Machine-learning estimates, not calculations

surrogate r²SCAN+rVV10 run on Hf5Te4(110)/Bi3Se4(0001) junction finished: interfacial work of separation = 0.84 J/m2
surrogate r²SCAN+rVV10 run on I4/mmm In(110) on Fm-3m YB12(100) finished: interfacial work of separation = 1.92 J/m2